{"compound": "Mg-Zn-Sn-Pd compound Mg₂Zn₃Sn₂Pd₅", "space_group": "I4̄2m, #121", "system": "(211) slab", "method": "ML-RPBE", "H adsorption energy (RPBE) [eV]": -0.07}
{"compound": "NbSI₃", "space_group": "P2/c, #13", "method": "ML-r2SCAN+rVV10", "electron effective mass m* [m0]": 2.77}
{"compound": "Ba-Mg-Zn compound BaMg₆Zn₂", "space_group": "P4/mmm, #123", "method": "ML-DFT (r2SCAN)", "formation energy [eV per atom]": -0.09}
{"compound": "sodium tantalum oxide Na₅TaO₅", "space_group": "C2/c, #15", "method": "ML-DFT (r2SCAN)", "static relative permittivity": 7.2}